Estimated by a model fitted to DFT

Fm-3m SnF3(111) on I-42d MgSiAs2(100) by ML-estimated r²SCAN+rVV10 => interface separation energy 1.21 J m-2
Fm-3m TbAs(100) on I-4 Ni3P(110) by ML-estimated r²SCAN+rVV10 => interface separation energy 1.82 J m-2